# Learned estimates of DFT results for known or invented materials (not first-principles results)

- RbNp2Br6 (space group Pnma): ML-r²SCAN+U+rVV10 predicted band-gap energy 0.00 eV
- Sr2CaS3 (space group Im-3), (110) surface: ML-GGA-PBEsol surface energy γ 0.62 J m⁻²